# Estimates from a network trained on simulations

[ML-r2SCAN] orthorhombic Cu2 Ge1 O2 S1 (Cmc21): predicted change in the smallest direct energy gap per unit volumetric strain = -1.9 eV
[ML-r2SCAN+U] K3Fe(OH)6 (P1): predicted change in the smallest direct energy gap per unit volumetric strain = 0.1 eV
[ML-r2SCAN] tetragonal B2 Ca3 Mg1 O7 (P4/mmm): predicted change in the smallest direct energy gap per unit volumetric strain = -2.9 eV
[ML-r2SCAN] triclinic Ga2 K2 O16 Te6 (P-1): predicted change in the smallest direct energy gap per unit volumetric strain = 0.7 eV
[ML-r2SCAN+U+rVV10] MoF4 (P42/mnm): predicted change in the smallest direct energy gap per unit volumetric strain = 0.2 eV
[ML-r2SCAN] trigonal Ge1 In1 O6 Ta1 (P-31c): predicted change in the smallest direct energy gap per unit volumetric strain = -7.1 eV
[ML-r2SCAN] monoclinic H2 O7 Se2 (C2/m): predicted change in the smallest direct energy gap per unit volumetric strain = -0.6 eV
[ML-r2SCAN] monoclinic Ni1 S2 Th1 (P21/c): predicted change in the smallest direct energy gap per unit volumetric strain = 0.5 eV
[ML-r2SCAN+rVV10] orthorhombic Al1 P1 Sb2 Sr3 (Cmce): predicted change in the smallest direct energy gap per unit volumetric strain = 1.3 eV
[ML-r2SCAN] tetragonal Lu4 O3 S3 (I4/mmm): predicted change in the smallest direct energy gap per unit volumetric strain = 2.8 eV
[ML-r2SCAN+rVV10] triclinic TcH7C2O5 (P-1): predicted change in the smallest direct energy gap per unit volumetric strain = 0.4 eV
[ML-r2SCAN+rVV10] orthorhombic Cu4 La1 Mn1 S12 Si3 Th3 (Cmcm): predicted change in the smallest direct energy gap per unit volumetric strain = 0.9 eV
[ML-r2SCAN+rVV10] tetragonal lanthanum oxide iodide (LaOI) (P4/nmm): predicted change in the smallest direct energy gap per unit volumetric strain = 2.2 eV
[ML-r2SCAN] K2Cu3P4O12F4 (P21/c): predicted change in the smallest direct energy gap per unit volumetric strain = 0.0 eV
[ML-r2SCAN+U] monoclinic Cr1 F8 H2 Na2 (C2/m): predicted change in the smallest direct energy gap per unit volumetric strain = 0.1 eV
[ML-r2SCAN+rVV10] monoclinic C3H4SnCdN3S (P21/c): predicted change in the smallest direct energy gap per unit volumetric strain = 0.9 eV
[ML-r2SCAN] monoclinic nickel(II) pyrovanadate (Ni2V2O7) (C2/m): predicted change in the smallest direct energy gap per unit volumetric strain = 2.2 eV
[ML-r2SCAN] orthorhombic P1 Se1 W1 (Pbca): predicted change in the smallest direct energy gap per unit volumetric strain = -1.0 eV
[ML-r2SCAN] monoclinic Bi3 Gd5 O16 Si2 (P21/m): predicted change in the smallest direct energy gap per unit volumetric strain = 0.9 eV
[ML-r2SCAN+rVV10] monoclinic C12H8N6 (P21/c): predicted change in the smallest direct energy gap per unit volumetric strain = 1.0 eV
[ML-r2SCAN] monoclinic sodium aluminium diphosphate (NaAlP2O7) (P21/c): predicted change in the smallest direct energy gap per unit volumetric strain = -5.9 eV
[ML-r2SCAN+U] FeWO4F (P4/nmm): predicted change in the smallest direct energy gap per unit volumetric strain = -0.5 eV
[ML-r2SCAN+rVV10] C12H16Br2MnN8 (C2/c): predicted change in the smallest direct energy gap per unit volumetric strain = 0.9 eV
[ML-r2SCAN] cubic Ba3 Ge3 O12 S1 Zn4 (P-43n): predicted change in the smallest direct energy gap per unit volumetric strain = -4.0 eV